Machine-learning estimates (not simulated directly)

amorphous Mo45In38Sn17 oxide; ML-r²SCAN (remark: a learned potential made the glass); ε_s: 14.4